AlN (F-43m), Be on Al's site, in the growth that favours it most
functional: ML-r²SCAN with HSE06 band edges
remark: further charges may be stable
formation energy with the Fermi level at midgap: 1.7 eV

InₓGa₁₋ₓAs (x = 0.125)/GaAs₁₋ₓPₓ (x = 0.5) on AlAs₀.₅₆₂₅P₀.₄₃₇₅(001)
functional: ML-HSE06 + spin-orbit coupling
remark: this method failed a lab check
conduction band step from In₀.₁₂₅Ga₀.₈₇₅As to GaAs₀.₅P₀.₅: 0.4 eV

PPd₃Y (P4/nmm, tetragonal)
functional: ML-r²SCAN
plasma frequency ω_p: 3.3 eV

a-Al₂O₃/largely disordered NbZr interface
functional: ML-r²SCAN
remark: a learned potential made the glass
unrelaxed work of separation: 3.9 J/m2

Co₂Si(001) covered by Zr₂N₂S(0001)
functional: ML-r²SCAN+rVV10
remark: this method failed a lab check
interface separation energy: 2.0 J/m2

Au₂Br₄Zn (I4̄2m, tetragonal)
functional: ML-r²SCAN+rVV10
electron effective mass m*: 0.24 mₑ

FeSnW (F4̄3m, cubic), temperature: 300
functional: ML-r²SCAN+rVV10
isotopically pure average lattice thermal conductivity at room temperature (r2SCAN, BTE): 24 W/(m·K)

Cs3ZrOF5 (I4mm)
functional: ML-r²SCAN
hole mass: 5 mₑ